Values estimated by a neural network for possibly hypothetical materials (not first-principles results).

Formula & Symmetry & Method & Real permittivity ε′ at 633 nm \\
\hline
In$_5$Ni$_2$Sr$_4$ & P2/m, monoclinic & ML-r²SCAN & -7.1 \\